Estimated by a model fitted to DFT

[ML-r2SCAN+rVV10] hexagonal Ru(10-10)/orthorhombic PtSi(011): ideal work of separation = 3.8 J/m^2